# Machine-learning estimates for materials that may not exist

Calculations on the Zn0.625Mg0.375S0.125Te0.875–InSb0.3125As0.6875 heterointerface on ZnTe(001) with ML-HSE06 + SOC yield a predicted Eg(InAs0.6875Sb0.3125) of 0.093 eV.
With ML-r2SCAN, we obtain for Ti5Hf2 (C2/m) a C33 of 162 GPa.
Calculations on LiZn2GaS4 (I-42m) with ML-GW (G₀W₀@r2SCAN) yield a predicted band-gap energy (incl. SOC) of 4.23 eV.
With ML-r2SCAN, we obtain for ScTi3Cu2 (P4mm) an absorptive part of the interband relative permittivity at 1.5 eV of 31.4.